Machine-learning estimates, not calculations

* diamond cubic Si, vanadium interstitial defect complexed with a hydrogen interstitial defect: ML-estimated HSE E_bind (positive means attraction) for EF at the CBM 1.69 eV